Surrogate-model predictions

At the estimated HSE06 level, the Cl_S-Fe_i pair in 2H-MoS2 [P63/mmc] shows a E_B (neutral) of 0.35 eV.
According to surrogate HSE06, a complex of a Ba_Hf substitution and In substituting for Hf in polar orthorhombic HfO2 has a defect-pair binding energy for Ba_Hf(0) + In_Hf(-1) → Ba_Hf–In_Hf(-1) of 0.6 eV.
According to ML-estimated HSE06, a nearest-neighbor pair of a Mo_Ga substitution and Mo replacing a Ga atom in β-Ga2O3 has a binding energy (Fermi level at the conduction band's bottom) of 0.19 eV.
At the ML-predicted HSE06 level, the Be-on-B substitution and a single Sn atom replacing B side by side in cubic BAs shows a binding energy for E_F pinned at mid-gap of 0.45 eV.
According to ML-HSE06, a nearest-neighbor pair of the Ga vacancy and substitutional Hf on the Ga sublattice in wurtzite GaN [P63mc] (remark: shallow levels aren't counted) has a (-1/-2) level measured from the valence band maximum of 1.83 eV.
According to estimated HSE06, lutetium at a calcium site beside carbon in place of one fluorine atom in fluorite CaF2 has a binding energy evaluated at the conduction band's bottom of 0.86 eV.
According to estimated HSE06, P on C's site next to interstitial Ni in diamond (remark: shallow levels aren't counted) has a transition level for +2/+1 relative to the VBM of 0.81 eV.
At the ML-predicted HSE06 level, a nearest-neighbor pair of a vacancy on the La site and Cl in place of one O atom in hexagonal La2O3 [P-3m1] shows an association energy for Cl_O(+1) + v_La(-3) → Cl_O–v_La(-2) of 1.67 eV.
According to ML-estimated r2SCAN, Pd migration by the vacancy mechanism in NiSi2 [Fm-3m] (fluorite-type, on Si's site, paired with a vacancy of Si) has a migration barrier of 1.78 eV.
According to ML-estimated HSE06, P at a Zr site paired with an extra, interstitial F atom in monoclinic ZrO2 has a binding energy for P_Zr(-1) + F_i(-1) → P_Zr–F_i(-2) of 0.36 eV.
According to surrogate HSE06, Li on the Ti sublattice paired with one Fe atom in place of a host Ti atom at nearest-neighbour distance in tetragonal SrTiO3 has a binding energy (positive if they attract) (Fe_Ti(+1) + Li_Ti(-1) + h⁺ → Fe_Ti–Li_Ti(+1)) of 0.4 eV.
At the estimated HSE06 level, Ge on Zn's site next to interstitial Na in zinc-blende ZnSe [F-43m] shows a binding energy at E_F = mid-gap of -0.22 eV.
At the ML-predicted HSE06 level, the -1 state of F on As moving with a neighbouring V_As in zinc-blende AlAs shows a migration barrier of 2.55 eV.
At the estimated HSE06 level, interstitial F next to interstitial K in α-quartz SiO2 shows a binding energy (positive if they attract) (between neutral defects) of 6.95 eV.
At the estimated HSE06 level, copper at a cerium site paired with a titanium atom occupying a cerium site in ceria (CeO2) [Fm-3m] shows a complex binding energy with E_F at mid-gap of 0.57 eV.
According to surrogate HSE06, a Ga_Si substitution next to a chlorine interstitial in silicon has a E_B (neutral) of 1.84 eV.
At the ML-estimated HSE06 level, Li on Ga's site next to Si on Zn's site in crystalline InGaZnO4, with Ga and Zn ordered in rows (remark: shallow levels aren't counted) shows a ε(+1/0) above the valence band maximum of 0.58 eV.
According to surrogate HSE06, tellurium substituting for oxygen next to interstitial nitrogen in rutile GeO2 (remark: shallow levels aren't counted) has a ε(+1/0) above the valence band maximum of 2.27 eV.
According to ML-HSE06, the B_C substitutional defect paired with a single O atom replacing Si at nearest-neighbour distance in 4H-SiC has a stabilization energy of the pair in B_C(-1) + O_Si(+1) → B_C–O_Si(0) of 2.23 eV.
At the surrogate HSE06 level, Cd occupying one Be site in the first coordination shell of P occupying one O site in α-BeO (remark: shallow levels aren't counted) shows a position of the +2/+1 level above the VBM of 1.76 eV.
According to surrogate HSE06, Na on the Ga sublattice directly beside Y occupying one Ga site in zinc-blende GaP (remark: shallow levels aren't counted) has a distance of the 0/-1 level below the conduction band of 1.93 eV.
According to surrogate HSE06, B on Si's site next to Be on Si's site in hafnon, HfSiO4 has a pair binding energy at total charge +2 of 0.78 eV.
According to surrogate HSE06, manganese in place of one aluminum atom next to a Zn_Al substitution in wurtzite AlN has a binding energy (positive if they attract) (Fermi level at mid-gap) of -0.32 eV.
At the ML-predicted HSE06 level, the Nb_In-Y_Ga pair in CuAu-I ordered InGaAs2 [P-4m2] (an ordered alloy) (remark: shallow levels aren't counted) shows a transition level above valence band (+2/0) of 0.3 eV.